These calculated values have been blurred a little, so none is exact.

Checked the approximate r2SCAN+rVV10 with HSE06 band edges valence band offset of Li$_2$S with respect to InN for a cubic Li$_2$S(111)/hexagonal InN(10$\bar{1}$0) junction and got about -0.7 eV.
The approximate r2SCAN+rVV10 with HSE06 band edges functional places the valence band offset of NdN with respect to Lu$_2$WO$_6$ for Fm-3m NdN(100) on P2/c Lu2WO6(101) (remark: 4f levels left out) at about 3.36 eV.
The approximate r2SCAN+rVV10 with HSE06 band edges prediction for the valence band offset of TiO$_2$ with respect to SrSe of P42/mnm TiO2(100) on Fm-3m SrSe(100) is -2.38 eV.
Question: For a cubic BaSe(100)/orthorhombic Mg$_2$SiO$_4$(100) junction, what is the valence band offset of BaSe with respect to Mg$_2$SiO$_4$ in approximate r2SCAN+rVV10 with HSE06 band edges? Answer: about 2.5 eV.
This section concerns a SiO$_2$(001) (P4$_1$2$_1$2)/orthorhombic GeS(001) junction, whose valence band offset of SiO$_2$ with respect to GeS in approximate r2SCAN+rVV10 with HSE06 band edges is about -3.9 eV.
System: a cubic SrN$_2$O$_6$(100)/rhombohedral MgTiO$_3$(10$\bar{1}$4) junction; functional: approximate r2SCAN+rVV10 with HSE06 band edges; valence band offset of SrN$_2$O$_6$ with respect to MgTiO$_3$: about -1.36 eV.
In approximate r2SCAN+rVV10 with HSE06 band edges, the valence band offset of Rb$_2$O with respect to PdS associated with a cubic Rb$_2$O(110)/tetragonal PdS(110) junction is about 0.43 eV.
We consider a trigonal CaMg$_2$N$_2$(10$\bar{1}$1)/tetragonal K$_2$PdCl$_4$(001) junction, for which the approximate r2SCAN+rVV10 with HSE06 band edges valence band offset of CaMg$_2$N$_2$ with respect to K$_2$PdCl$_4$ is 1.9 eV.
For Cmc21 Bi2GeO5(100) on I-42m Cu2CdSnS4(001), the valence band offset of Bi$_2$GeO$_5$ with respect to Cu$_2$CdSnS$_4$ expected from approximate r2SCAN+rVV10 with HSE06 band edges is about -2.93 eV.
The predicted valence band offset of Cu$_2$CdSnTe$_4$ with respect to BN for a tetragonal Cu$_2$CdSnTe$_4$(001)/hexagonal BN(0001) junction, using approximate r2SCAN+rVV10 with HSE06 band edges, is 2.30 eV.
The short answer is that the approximate r2SCAN+rVV10 with HSE06 band edges valence band offset of AlGaAs$_2$ with respect to Bi$_2$In$_4$S$_9$ for a tetragonal AlGaAs$_2$(100) [zincblende (110)]/monoclinic Bi$_2$In$_4$S$_9$(001) junction is about 1.22 eV.
Going by approximate r2SCAN+rVV10 with HSE06 band edges, the valence band offset of SiB$_3$ with respect to CaPtO$_3$ for Imma SiB3(110) on Cmcm CaPtO3(010) should be 0.63 eV.
Using approximate r2SCAN+rVV10 with HSE06 band edges, we find that the valence band offset of Sb$_2$Te$_3$ with respect to GeTe for a rhombohedral Sb$_2$Te$_3$(0001)/rhombohedral GeTe(11$\bar{2}$0) junction is about -0.01 eV.
This section concerns a tetragonal SnO(001)/monoclinic PrNbO$_4$(010) junction (remark: 4f levels left out), whose valence band offset of SnO with respect to PrNbO$_4$ in approximate r2SCAN+rVV10 with HSE06 band edges is about 3.11 eV.
Entry for a rhombohedral TlErS$_2$(0001)/monoclinic Bi$_2$In$_4$S$_9$(101) junction (remark: 4f levels left out): approximate r2SCAN+rVV10 with HSE06 band edges valence band offset of TlErS$_2$ with respect to Bi$_2$In$_4$S$_9$ = 1.4 eV.
With the approximate r2SCAN+rVV10 with HSE06 band edges functional, the valence band offset of Pb$_2$ZrTiO$_6$ with respect to ZnGa$_2$O$_4$ for a tetragonal Pb$_2$ZrTiO$_6$(110) [perovskite (100)]/cubic ZnGa$_2$O$_4$(100) junction works out to about 1.95 eV.
If you need the valence band offset of SrV$_2$O$_6$ with respect to HfS$_2$ for an orthorhombic SrV$_2$O$_6$(100)/trigonal HfS$_2$(0001) junction, approximate r2SCAN+rVV10 with HSE06 band edges gives about -2.7 eV.
In approximate r2SCAN+rVV10 with HSE06 band edges, the valence band offset of Ba$_3$P$_2$O$_8$ with respect to BaO associated with a rhombohedral Ba$_3$P$_2$O$_8$(0001)/cubic BaO(100) junction is about -1.49 eV.
